About these data: all values are estimated by a machine-learned model of the named method and are neither calculated nor measured. Some random noise has been added.

System: Ba on La's site next to Bi on O's site in hexagonal La2O3 (P-3m1); functional: ML-predicted HSE06 hybrid DFT; binding energy (positive if they attract) (between neutral defects): 0.8 eV.
The ML-predicted HSE06 hybrid DFT value of the Eb (> 0 is attractive) for neutral defects for a complex of tungsten replacing cerium and chromium replacing cerium in ceria (CeO₂) (Fm3̄m) is 1.3 eV.
In ML-predicted HSE06 hybrid DFT, the binding energy for neutral pair from neutral constituents (energy cost of separating the pair) associated with a Sb dopant on a Te site complexed with a H dopant on a Te site (Sb_Te–H_Te) in zinc-blende CdTe is 1.0 eV.
ML-predicted HSE06 hybrid DFT predicts the defect-defect binding energy for an extra Cr atom on the monolayer as a nearest neighbour of the Ge_Mo substitutional defect in MoS2 monolayer (remark: all defects neutral) to be 3.91 eV.
For P on the Zn site paired with interstitial Ag (P_Zn–Ag_i) in wurtzite ZnO (P6_3mc), we find the ML-predicted HSE06 hybrid DFT binding energy (positive if they attract) (between neutral defects) to be 1.2 eV.
For a pair made of a substitutional antimony impurity at the silicon site and a substitutional zinc impurity at the silicon site in 4H-SiC, the binding energy for neutral pair from neutral constituents (> 0 is attractive) expected from ML-predicted HSE06 hybrid DFT is 3.21 eV.
According to ML-predicted HSE06 hybrid DFT, the binding energy (positive if they attract) (between neutral defects) for the Br–Se complex (Br_O–Se_O) in anatase TiO2 (I41/amd, No. 141) equals about 0.87 eV.
[ML-predicted HSE06 hybrid DFT] The binding energy (positive if they attract) (between neutral defects) for the cobalt-nitrogen pair (Co_Mo–N_S) in 2H-moly disulfide is 0.53 eV.
For a defect pair of a vacancy on the La sublattice and P replacing O in hexagonal lanthanum sesquioxide (P-3m1), ML-predicted HSE06 hybrid DFT gives the binding energy of the complex (energy cost of separating the pair) for neutral defects as 2.4 eV.
In ML-predicted HSE06 hybrid DFT, the pairing energy for neutral pair from neutral constituents (isolated defects minus complex) associated with Ti on Mo's site next to vanadium on Mo's site in 2H-MoS2 (P63/mmc) is about 0.5 eV.
The predicted binding energy E_b (neutral pair from neutral constituents, positive means attraction) for the Cd–Cr complex (Cd_Ga–Cr_i) in InGaZnO4 (P2/m, no. 10, ordered alloy phase), using ML-predicted HSE06 hybrid DFT, is about 3.2 eV.
Based on ML-predicted HSE06 hybrid DFT, the binding energy (neutral defects, positive if bound) for a complex of a Te-for-Se substitution and a Ru-for-Zn substitution (Te_Se–Ru_Zn) in zinc monoselenide is estimated at about 0.6 eV.
The short answer is that the ML-predicted HSE06 hybrid DFT complex binding energy (energy cost of separating the pair) for neutral pair from neutral constituents for H_i–Ta_i in zinc-blende ZnS (F-43m, #216) is 2.41 eV.
The value we adopt for the ML-predicted HSE06 hybrid DFT binding energy (neutral pair from neutral constituents, positive means attraction) of a native O interstitial adjacent to a Cd-for-Zn substitution in zinc oxide is about 0.4 eV.
The value we adopt for the ML-predicted HSE06 hybrid DFT pairing energy (positive = bound) for neutral pair from neutral constituents of a Hf–W defect pair (Hf_i–W_i) in bixbyite In2O3 is about -0.3 eV.
